Estimates, from a fitted model

ML-estimated refractive index n
Gd0.98Eu0.01Dy0.009Ni0.001FeO3: 2.41
K2O12S3Sr2: 1.56
K2AgZrF6: 1.47
ClHO5Re: 1.84
K2Ni2(MoO4)3: 1.83
NaHoK2F6: 1.37
IOY (space group P4/nmm, no. 129): 2.13
Pb0.1656Sn0.3864Ca0.273Sr0.175F2: 1.71